A fitted model's guesses for possibly hypothetical materials (not first-principles results):

formula, space group, functional, remark, result
Fe₃(PO₄)₂(OH)₂, "P2₁/c, No. 14", ML-r2SCAN+U and HSE06, -, static dielectric constant 9.9
film of monoclinic SrGeO₃(101̄) on cubic Si(111), -, ML-r2SCAN+rVV10, this method failed a lab check, work of separation 1.55 J/m²